Formula	Method	Valence band offset ΔEv (positive if lower in BiVO₄) [eV]
cubic Ca₃BiN(100) on a monoclinic BiVO₄(010) substrate	ML-r2SCAN+rVV10 with HSE06 band edges	3.14